Estimates, from a fitted model

# ML-estimated Debye temperature θ_D [K]; ML-estimated compression modulus [GPa]; ML-estimated highest optical mode frequency [cm^-1]; ML-estimated melting point [kelvin]
Ce2Mo3C | 240, 131, 504, 1700
ZrAgCsO3 | 240, 64, 707, 1400
Ce7Ir3 | 150, 46.1, 168, 1200
Pd0.84Pt0.16 (Fm-3m) | 270, 210, 222, 1800
Co7Mg4As6 | 350, 107, 329, 1300
Re0.8Ti0.2 | 330, 321, 225, 2700
Ge3Te2 | 220, 38.2, 201, 800
PtVHf | 280, 192, 260, 2100